Compound & Theory & Remark & Work of separation [J/m²] \\
\hline
Au(001)/Pd$_{2}$Si(10$\bar{1}$1) (Fe2P type) interface & ML-r²SCAN+rVV10 & this method failed a lab check & 2.4 \\
Au(001)/Al-terminated Ti$_{2}$AlN(0001) (211 MAX type) interface & ML-r²SCAN+rVV10 & this method failed a lab check & 3.3 \\
CuAu(101)/LaPO$_{4}$(010) (monazite type) interface & ML-r²SCAN+rVV10 & this method failed a lab check & 0.6 \\
In(101)/VN(001) (rock salt type) interface & ML-r²SCAN+rVV10 & this method failed a lab check & 1.0 \\
RuAl(110)/BAs(110) (zinc blende type) interface & ML-r²SCAN+rVV10 & this method failed a lab check & 2.7 \\
Ba(110)/B-terminated HfB$_{2}$(0001) (aluminium diboride type) interface & ML-r²SCAN+rVV10 & this method failed a lab check & 3.2 \\
Rh(111)/TaN(11$\bar{2}$0) (ε-TaN structure) interface & ML-r²SCAN+rVV10 & this method failed a lab check & 3.0 \\
Cu(111) on ZnWO4(010) (wolframite structure) & ML-r²SCAN+rVV10 & this method failed a lab check & 0.8 \\
Os(0001)/MgAl$_{2}$O$_{4}$(001) (spinel type) interface & ML-r²SCAN+rVV10 & this method failed a lab check & 0.9 \\
Cu$_{3}$Au(111)/ZnWO$_{4}$(010) (wolframite type) interface & ML-r²SCAN+rVV10 & this method failed a lab check & 0.8 \\
Al$_{3}$Sc(111)/N-terminated Ta$_{2}$N(11$\bar{2}$1) (ε-Fe2N type) interface & ML-r²SCAN+rVV10 & this method failed a lab check & 2.5 \\
Os(0001)/NaF(001) (rock salt type) interface & ML-r²SCAN+rVV10 & this method failed a lab check & 0.4 \\
Cu$_{3}$Au(111)/Ga-terminated Ti$_{2}$GaC(0001) (211 MAX type) interface & ML-r²SCAN+rVV10 & this method failed a lab check & 2.9 \\
Fe(110) on Ti-ended Ti2SnC(0001) (211 MAX structure) & ML-r²SCAN+rVV10 & this method failed a lab check & 4.8 \\
Re(0001)/CaF$_{2}$(110) (fluorite type) interface & ML-r²SCAN+rVV10 & this method failed a lab check & 0.6 \\
Mo(110)/Pb-terminated PbTiO$_{3}$(100) (tetragonal perovskite type) interface & ML-r²SCAN+rVV10 & this method failed a lab check & 1.3 \\
Pb(111)/LiNbO$_{3}$(11$\bar{2}$0) (lithium niobate type) interface & ML-r²SCAN+rVV10 & this method failed a lab check & 0.4 \\
Bi(0001)/TeO$_{2}$(101) (paratellurite type) interface & ML-r²SCAN+rVV10 & this method failed a lab check & 0.3 \\
Ni(111)/LaAlO$_{3}$(11$\bar{2}$0) (rhombohedral perovskite type) interface & ML-r²SCAN+rVV10 & this method failed a lab check & 1.5 \\
CuZn(110) on Sr-ended SrHfO3(010) (orthorhombic perovskite structure) & ML-r²SCAN+rVV10 & this method failed a lab check & 0.9 \\
Be(0001)/Y$_{2}$SiO$_{5}$(001) (X2 oxyorthosilicate type) interface & ML-r²SCAN+rVV10 & this method failed a lab check & 1.0 \\
NiAl(110)/VN(110) (rock salt type) interface & ML-r²SCAN+rVV10 & this method failed a lab check & 3.0 \\
Bi(0001) on ZrO2(101) (tetragonal zirconia structure) & ML-r²SCAN+rVV10 & this method failed a lab check & 0.3 \\
Al(111)/Ti-terminated Ti$_{2}$AlC(0001) (211 MAX type) interface & ML-r²SCAN+rVV10 & this method failed a lab check & 3.9 \\